Machine-learning estimates, not calculations

ML-r2SCAN+rVV10 predicts that P63/mmc samarium(0001)/R-3m RbTmS2(10-14) (remark: this method failed a lab check: work of separation) has a work of separation (WoS) of 1.45 J m-2.